## monoclinic Li2NaYCl6 [No. 14]
ML-r2SCAN+rVV10 results
hole mass: 5 m_e

## monoclinic CsAgTiSe3 [No. 11]
ML-r2SCAN+rVV10 results
hole mass: 0.8 m_e

## cubic nitrosonium hexafluoroarsenate ((NO)(AsF6)) [No. 205]
ML-r2SCAN+rVV10 results
hole mass: 26 m_e

## RbCaBr3 [Pnma]
ML-r2SCAN+rVV10 results
hole mass: 5 m_e

## hexagonal ordered Mg0.25Cd0.5Zn0.25S [No. 176]
ML-r2SCAN+rVV10 results
hole mass: 1.3 m_e

## PuTiO3I [C2/m]
ML-r2SCAN results
hole mass: 18 m_e

## CeTh3O8 [Pmmm]
ML-r2SCAN results
hole mass: 1.6 m_e

## triclinic BaHf7IrO16 [No. 1]
ML-r2SCAN results
hole mass: 15 m_e

## monoclinic C15H22Cs2 [No. 4]
ML-r2SCAN+rVV10 results
hole mass: 11 m_e

## monoclinic Tl2Co3F8 [No. 12]
ML-r2SCAN+U+rVV10 results
hole mass: 6 m_e

## triclinic Si15H12Br2O2 [No. 2]
ML-r2SCAN+rVV10 results
hole mass: 2.2 m_e

## Ba2CoInO5 [Cmc21]
ML-r2SCAN+U results
hole mass: 8 m_e

## rhombohedral Ta2Fe3GaAs [No. 160]
ML-r2SCAN results
hole mass: 1.4 m_e

## monoclinic Li3Zn2Mg2Ga3S10 [No. 4]
ML-r2SCAN, averaged at 300 K, over all directions results
mean hole mass: 1.7 mₑ

## rhombohedral ordered Sr0.5Ca0.5La2PdO6 [No. 146]
ML-r2SCAN results
hole mass: 4 m_e

## monoclinic diselenium dichloride (Se2Cl2) [No. 14]
ML-r2SCAN+rVV10 results
hole mass: 2.7 m_e

## trigonal CsInSnBr6 [No. 149]
ML-r2SCAN+rVV10 results
hole mass: 12 m_e

## triclinic C11F12ClNO3 [No. 2]
ML-r2SCAN+rVV10 results
hole mass: 10 m_e

## Pb5MnOs2O11 [Cmcm]
ML-r2SCAN+U results
hole mass: 3 m_e

## FrPuB4H16 [P42/nmc]
ML-r2SCAN results
hole mass: 39 m_e

## Al5ZnInAs2Se7 [I-4]
ML-r2SCAN results
hole mass: 1.3 m_e

## TlAg2AsO4 [I-42m]
ML-r2SCAN results
hole mass: 1.3 m_e

## monoclinic C3H12Li2N6O7S [No. 15]
ML-r2SCAN+rVV10 results
hole mass: 12 m_e

## monoclinic CsThSe2Cl [No. 11]
ML-r2SCAN+rVV10 results
hole mass: 2.5 m_e

## monoclinic H31C29SN3O7 [No. 4]
ML-r2SCAN+rVV10 results
hole mass: 15 m_e

## orthorhombic La2HfTe5 [No. 62]
ML-r2SCAN+rVV10 results
hole mass: 0.4 m_e

## tetragonal Ra2CaF6 [No. 136]
ML-r2SCAN+U results
hole mass: 5 m_e

## rhombohedral Ge3VF15 [No. 167]
ML-r2SCAN+U results
hole mass: 47 m_e

## trigonal Ca3SrTa2O9 [No. 164]
ML-r2SCAN results
hole mass: 2.0 m_e

## monoclinic BaPbCdO2Cl2 [No. 8]
ML-r2SCAN results
hole mass: 2.6 m_e

## Mg3Be9Cr4N16 [Pmn21]
ML-r2SCAN results
hole mass: 2.2 m_e

## monoclinic K(H3MoO4)(H2MoO4) [No. 14]
ML-r2SCAN results
hole mass: 14 m_e